Estimates, from a fitted model

# ML-estimated E_g [eV]; ML-estimated thermal conductivity [W/m·K]
Ni5As2O10 | 3.50, 8.1
MgCu2SnSe4 | 1.18, 2.66
cubic Hg0.76Mn0.24S (F-43m) | 1.23, 1.06
GeCl2 | 4.09, 1.57
trigonal Cs3Bi1.56Sb0.44Br9 (P-3m1) | 2.50, 0.236
TlInCl4 | 4.20, 0.63
CsZr3Tl6FeS11 | 1.32, 0.55
Zn(ClO3)2 | 6.94, 1.63